Crystal, Space group, Theory, Electronic permittivity
Ca2Mg(PN4)2·2H2O, No. 2, ML-HSE06, 3.20